Machine-learning estimates, not calculations

monoclinic HfO2, Lu_Hf-N_O complex | ML-estimated HSE06 (remark: shallow levels aren't counted) | ε(+3/+2) referenced to the valence band edge 1.52 eV